Output of a DFT surrogate for real and hypothetical materials (not calculations).

amorphous Hf0.53Si0.25N0.12H0.1 (ρ = 1.980 g/cm³) / ML-r2SCAN+rVV10 (remark: a learned potential made the glass) / Young's modulus 136 GPa
Al3 Fe2 Mn1 [Pmmm, no. 47] / ML-r2SCAN / plasma frequency 2.7 eV
diamond(110) contacted by Co / ML-r2SCAN with HSE06 band edges (remark: this method failed a lab check) / electron barrier 4.3 eV
CdZnTe2(110) contacted by HfSi2 / ML-r2SCAN / interface energy 0.7 J/m²
Ba5 O1 Sc2 [I4/mcm, no. 140] / ML-r2SCAN / estimated band gap 0.0 eV
Ti3Os on amorphous HfSiO4 / ML-r2SCAN (remark: a learned potential made the glass) / unrelaxed work of separation 2.9 J/m²
H4PtCu4 [I4/mmm] / ML-r2SCAN / formation energy 0.1 eV/atom
MgCN3H6I3 [P1, no. 1] / ML-r2SCAN+rVV10 / hole mass 2.0 m_e